## Fr<sub>4</sub>ZnP<sub>2</sub> (francium zinc phosphide) (R-3m, No. 166), (10-17) facet
ML-r²SCAN+rVV10 results
surface energy per unit area: 0.24 J m⁻²

## Cu<sub>2</sub>ZnIn intermetallic (Fm-3m, No. 225)
ML-DFT-r2SCAN results
electrical resistivity at 300 K: 6.3 μΩ·cm

## AlSn22SbO48 (Cmm2)
ML-PBEsol, on the structure from r²SCAN results
optical dielectric constant: 4.45

## interface of Zn<sub>0.4375</sub>Cd<sub>0.5625</sub>Se with MgSe grown on Zn<sub>0.5</sub>Cd<sub>0.5</sub>Se(001)
ML-HSE06 with spin–orbit coupling results
remark: this method failed a lab check
conduction band step from Zn<sub>0.4375</sub>Cd<sub>0.5625</sub>Se to MgSe: 0.99 eV

## Na<sub>2</sub>MgF<sub>4</sub> (sodium magnesium fluoride) (P4<sub>1</sub>22, No. 91), (001) facet
ML-DFT-r2SCAN results
surface energy per unit area: 0.55 J m⁻²

## Si0.78125Ge0.21875/Si0.9375Ge0.0625 on Ge(001)
ML-HSE06 with spin–orbit coupling results
remark: this method failed a lab check
conduction band step from Si<sub>0.78125</sub>Ge<sub>0.21875</sub> to Si<sub>0.9375</sub>Ge<sub>0.0625</sub>: -0.12 eV

## interface of ZnSe<sub>0.9375</sub>Te<sub>0.0625</sub> with Al<sub>0.5</sub>Ga<sub>0.5</sub>As<sub>0.125</sub>Sb<sub>0.875</sub> grown on In<sub>0.6875</sub>Ga<sub>0.3125</sub>As(001)
ML-HSE06 with spin–orbit coupling results
remark: this method failed a lab check
conduction band step from ZnSe<sub>0.9375</sub>Te<sub>0.0625</sub> to Al<sub>0.5</sub>Ga<sub>0.5</sub>As<sub>0.125</sub>Sb<sub>0.875</sub>: 0.61 eV

## Al<sub>2</sub>O<sub>3</sub> covered by InIr, with 7 interfacial O atoms per nm²
ML-DFT-r2SCAN results
remark: a learned potential made the glass
unrelaxed W<sub>sep</sub>: 2.29 J m⁻²

## glassy Ta<sub>0.54</sub>Y<sub>0.27</sub>Si<sub>0.19</sub>O<sub>1.07</sub>N<sub>0.71</sub>
ML-DFT-r2SCAN results
remark: a learned potential made the glass
form. energy: -2.33 eV atom⁻¹

## I impurity in Al at T = 550 K
ML-DFT-r2SCAN results
intergranular segregation free energy: -1.79 eV

## ZrO<sub>2</sub> covered by crystalline HfTiC<sub>2</sub>
ML-DFT-r2SCAN results
remark: a learned potential made the glass
unrelaxed W<sub>sep</sub>: 2.05 J m⁻²

## MoGaP (molybdenum gallium phosphide) (I4mm, No. 107)
ML-DFT-HSE06 results
predicted energy gap: 0.00 eV

## PtSe2Cl2 (C2/m)
ML-r²SCAN+rVV10 results
m<sub>e</sub>*: 0.63 mₑ

## Nb5C4 (C2/m)
ML-r²SCAN, quasi-harmonic to first order results
mean linear thermal expansion coefficient at room temperature from r2SCAN: 5.1 ×10⁻⁶ K⁻¹

## interface of SrSnO<sub>3</sub> with LaAl<sub>0.25</sub>Sc<sub>0.75</sub>O<sub>3</sub> grown on SrHf<sub>0.5</sub>Ti<sub>0.5</sub>O<sub>3</sub>(001)
an ML model of a dielectric-dependent hybrid with spin–orbit coupling results
remark: this method failed a lab check
valence band step from LaAl<sub>0.25</sub>Sc<sub>0.75</sub>O<sub>3</sub> to SrSnO<sub>3</sub>: -0.75 eV

## Y<sub>8</sub>TiN<sub>6</sub> (yttrium titanium nitride) (R-3, No. 148), (0001) facet
ML-DFT-r2SCAN results
E<sub>vac</sub> − E<sub>F</sub>: 4.06 eV

## KMn<sub>3</sub>V<sub>4</sub>O<sub>12</sub> (potassium manganese vanadium oxide) (Im-3, No. 204), (211) facet
ML-DFT-r2SCAN results
surface energy per unit area: 1.07 J m⁻²

## TiSn2O6 (C2/m), temperature: 300
ML-DFT-r2SCAN results
average lattice thermal conductivity κ<sub>L</sub> at room temperature without isotope scattering (Boltzmann transport equation, r2SCAN): 14.0 W m-1 K-1

## CuMn<sub>2</sub>Te<sub>4</sub> (copper manganese telluride) (C2/m, No. 12), (40-1) facet
ML-DFT-r2SCAN results
E<sub>vac</sub> − E<sub>F</sub>: 5.03 eV

## MoB<sub>2</sub>(01−12) covered by V(110)
ML-r²SCAN+rVV10 results
remark: this method failed a lab check
interface separation energy: 5.04 J m⁻²

## V<sub>2</sub>ReCo intermetallic (P4<sub>2</sub>/mmc, No. 131)
ML-DFT-r2SCAN results
formation energy: -0.15 eV atom⁻¹

## Sb<sub>6</sub>H<sub>16</sub>Cl<sub>4</sub>Br<sub>2</sub>Sr (P2<sub>1</sub>/c, No. 14)
ML-r²SCAN+rVV10 results
predicted energy gap: 3.11 eV

## C2H10Co2F4Te2O6P2 (C2/c)
ML-r²SCAN+rVV10 results
valence-band hole effective mass: 12.3 mₑ

## interface of In<sub>0.6875</sub>Al<sub>0.3125</sub>As<sub>0.5625</sub>P<sub>0.4375</sub> with In<sub>0.8125</sub>Al<sub>0.1875</sub>As grown on InP(001)
ML-HSE06 with spin–orbit coupling results
remark: this method failed a lab check
valence band step from In<sub>0.8125</sub>Al<sub>0.1875</sub>As to In<sub>0.6875</sub>Al<sub>0.3125</sub>As<sub>0.5625</sub>P<sub>0.4375</sub>: -0.31 eV